Surrogate-model predictions

estimated DFT-r2SCAN predicts that interstitial La diffusion in tetragonal zirconia (charge state +3) has a migration barrier of 2.27 eV.

estimated DFT-HSE06 gives the La–Cd complex (La_Hf–Cd_Hf) in ferroelectric orthorhombic hafnium oxide a complex binding energy (positive = bound) for neutral defects of 0.9 eV.

estimated DFT-HSE06 predicts that the Fe–Li complex (Fe_i–Li_Ga) in hexagonal gallium nitride (remark: shallow levels aren't counted) has a trap level E_t − E_v (+2/+1) of 0.4 eV.

estimated DFT-HSE06 gives the F–Cu complex (F_i–Cu_i) in cubic diamond (carbon) (remark: shallow levels aren't counted) a trap level E_t − E_v (0/-1) of 4.5 eV.

ML-predicted DFT-HSE06 gives the Pd–In complex (Pd_C–In_C) in zinc-blende silicon carbide a complex binding energy (positive = bound) for neutral defects of 1.08 eV.

ML-estimated DFT-HSE06 gives C on N's site next to F on N's site in h-BN [P63/mmc] a complex binding energy (positive = bound) for C_N⁻¹ + F_N⁰ ⇌ (C_N–F_N)⁻¹ of 0.73 eV.

surrogate DFT-HSE06 predicts that the Fe–S complex (Fe_i–S_Si) in diamond cubic silicon has a complex binding energy (positive = bound) for E_F at the VBM of -0.22 eV.

estimated DFT-HSE06 predicts that the vanadium interstitial paired with an I substitutional on O in magnesium oxide [Fm-3m] (remark: shallow levels aren't counted) has a trap level E_t − E_v (+1/-1) of 6.09 eV.

ML-estimated DFT-r2SCAN predicts that V_Cd-mediated Si_Cd diffusion in zinc-blende cadmium telluride (charge state -2) has a migration barrier of 1.68 eV.

ML-predicted DFT-HSE06 gives Ga on Si's site next to Sb on Si's site in HfSiO4 [I41/amd] a complex binding energy (positive = bound) for neutral defects of 5 eV.

surrogate DFT-HSE06 gives As on O's site next to Na on Si's site in alpha-quartz SiO2 [P3221] a complex binding energy (positive = bound) for neutral defects of 7.35 eV.

surrogate DFT-HSE06 predicts that the vacancy–B complex (V_La–B_Al) in rhombohedral perovskite lanthanum aluminate has a complex binding energy (positive = bound) for B_Al⁺¹ + V_La⁺¹ ⇌ (B_Al–V_La)⁺² of 0.86 eV.

ML-DFT-HSE06 predicts that the vacancy–W complex (V_S–W_S) in 2H-tungsten disulfide [P63/mmc] (remark: shallow levels aren't counted) has a trap level E_t − E_v (0/-1) of 0.88 eV.

ML-predicted DFT-HSE06 gives the Na–Mo complex (Na_i–Mo_In) in bixbyite indium oxide [Ia-3] a complex binding energy (positive = bound) for Mo_In⁺¹ + Na_i⁺¹ ⇌ (Mo_In–Na_i)⁺² of -0.32 eV.

ML-DFT-r2SCAN gives V_Al-mediated Ta_Al diffusion in corundum alumina (charge state -1) a migration barrier of 2.8 eV.

ML-DFT-r2SCAN predicts that V_Zr-mediated In_Zr diffusion in rock-salt zirconium nitride has a migration barrier of 3.67 eV.